# ML estimates for known or invented materials

formula  space group  case  method  remark  result
FrYS4  P2_13, #198  (211) face, from the bulk band edges  ML-r²SCAN+rVV10  -  IP 4.87 eV
Zr2Cu2Ga3  I4/mmm, #139  -  ML-r2SCAN  -  ħω_p 3.93 eV
Ca3PtMnO6  R-3c, #167  -  ML-r²SCAN+U and HSE06  -  static relative permittivity 15.2
NaOH  P3, #143  -  ML-r²SCAN+rVV10  -  effective mass of holes 6.1 mₑ
AlP3O6N2  C2, #5  -  ML-HSE06  -  predicted energy gap 6.91 eV
CaRhB4  P3m1  -  ML-r²SCAN, quasi-harmonic to first order  -  mean linear thermal expansion coefficient at 300 K from r2SCAN 6.9 ppm/K
iron-aluminum-tungsten-silicon glass (66 at.% Fe, 11 at.% Al, 9 at.% W and 14 at.% Si)  -  -  ML-r2SCAN  a learned potential made the glass; the modulus is about 15% above a fully relaxed glass's  Young's modulus E 157 GPa
Tl-doped Ir at 600 K  -  -  ML-r2SCAN  -  grain boundary segregation free energy -1.14 eV
YCaPd5Si2  P4/mmm, #123  -  ML-r2SCAN  -  G-modulus 48.5 GPa
Be7C2N2  Pmma, #51  neutral vacant N site, N-rich limit  ML-r2SCAN  -  formation enthalpy 5.46 eV
Cd on SiGe(110)  -  -  ML-r²SCAN with HSE06 band edges  this method failed a lab check  n-type barrier height 0.86 eV
Ag3In2GaSe6  C2, #5  Ba substitutional on Ag  ML-HSE06  further charges may be stable  transition level ε(0/+1) measured from the VBM 1.07 eV